Learned estimates of DFT results (not first-principles results).

When the interface of Mg0.875Hg0.125Te with MgTe, pseudomorphic on CdTe(110) is calculated with ML-HSE06+SOC (remark: this method failed a lab check), the electron barrier from the first layer into the second is 0.41 eV.